Estimated by a model fitted to DFT

When Ru$_{i}$ migration in hexagonal boron nitride (doubly positive) is calculated with ML-r²SCAN, the migration barrier is 0.77 eV.
When vanadium migration by the interstitial mechanism in ZrSiO4 (I41/amd) (zircon-type, charge +2) is calculated with surrogate r²SCAN, the migration barrier is 0.87 eV.
We ran ML-HSE on a complex of boron replacing carbon and sodium replacing carbon in 4H-silicon carbide (remark: shallow levels aren't counted) and found that its trap level E$_{t}$ − E$_{v}$ (2+/+) is 0.79 eV.
When a complex of sulfur replacing oxygen and an interstitial hydrogen atom in ordered Hf$_{0.5}$Zr$_{0.5}$O$_{2}$ (Pc, #7) (ordered alloy) is calculated with ML-predicted HSE (remark: shallow levels aren't counted), the trap level E$_{t}$ − E$_{v}$ (3+/+) is 1.93 eV.
When a complex of germanium replacing zirconium and tungsten replacing zirconium in m-zirconia is calculated with ML-predicted HSE, the association energy (energy cost of separating the pair) for neutral pair from neutral constituents is 0.2 eV.
We ran ML-HSE on a complex of tin replacing aluminum and a vacancy on the nitrogen sublattice in aluminum nitride (AlN) (remark: shallow levels aren't counted) and found that its trap level E$_{t}$ − E$_{v}$ (2+/+) is 2.93 eV.
When a complex of an interstitial chlorine atom and an interstitial potassium atom in germanium (Ge) is calculated with estimated HSE (remark: shallow levels aren't counted), the trap level E$_{t}$ − E$_{v}$ (2+/+) is 0.41 eV.
We ran ML-estimated HSE on a complex of nitrogen at a substitutional site and an interstitial iron atom in diamond (carbon) (remark: shallow levels aren't counted) and found that its trap level E$_{t}$ − E$_{v}$ (0/-) is 4.72 eV.
We ran surrogate HSE on a complex of iodine replacing oxygen and nitrogen replacing oxygen in IGZO (InGaZnO$_{4}$) (P2/m, #10) (ordered alloy) and found that its association energy (energy cost of separating the pair) for Fermi energy at mid-gap is 0.16 eV.
We ran estimated HSE on a complex of fluorine replacing oxygen and an interstitial manganese atom in α-alumina (remark: shallow levels aren't counted) and found that its trap level E$_{t}$ − E$_{v}$ (5+/4+) is 0.41 eV.
We ran ML-HSE on a complex of an interstitial hydrogen atom and an interstitial manganese atom in rutile germanium dioxide and found that its association energy (energy cost of separating the pair) for H$_{i}^{•}$ + Mn$_{i}^{×}$ + e⁻ ⇌ (H$_{i}$–Mn$_{i}$)$^{×}$ is 0.67 eV.
When Nb$_{i}$ migration in fluorite-type calcium fluoride (triply positive) is calculated with ML-r²SCAN, the migration barrier is 2.39 eV.